Properties predicted by machine learning for materials that may not exist (not first-principles results):

Crystal	Space group	Theory	Work function [eV]
(102)-oriented WNbC surface	Pnma, #62	ML-r2SCAN	3.96